Estimates, from a fitted model

For each compound: ML-estimated high-frequency dielectric constant; ML-estimated bulk modulus [GPa]; ML-estimated point of fusion [K]; ML-estimated atomic volume Ω [Å³]
rubidium bismuth tungsten oxide (RbBiW₂O₈) is 4.81, 73, 1200, 14.53
rubidium silver manganese sulfide (RbAgMnS₂) is 5.0, 32.6, 1200, 24.1
Ba3Fe2O6 is 4.23, 98, 1800, 16.55
hafnium yttrium oxide (Hf₀.₄₄Y₀.₅₆O₁.₉) is 4.02, 168, 2700, 12.88
MgSnP2 is 7.9, 63, 1200, 24.7
LiBrO3 [P63] is 3.01, 30.2, 570, 13.30
AgBiSNO₇ is 3.66, 42.3, 760, 13.72
cesium selenide (Cs₂Se) is 3.83, 13.8, 920, 44.1
Hf3SiO8 is 4.12, 238, 2300, 10.72
RbGa(MoO4)2 [P-3m1] is 3.19, 28.7, 1200, 17.06
Y₄Sb₂O₁₁ is 3.72, 156, 2400, 12.97
terbium yttrium oxide (TbYO₃) is 3.87, 152, 2500, 14.36
calcium sodium nitride (CaNaN) is 4.71, 66, 1200, 16.92
praseodymium titanium oxide (Pr₂Ti₂O₇) is 5.0, 169, 2000, 12.41
DyTaTe4 is 12.7, 36.2, 1500, 29.4
CeNdMgI4Cl is 5.4, 22.0, 1000, 35.5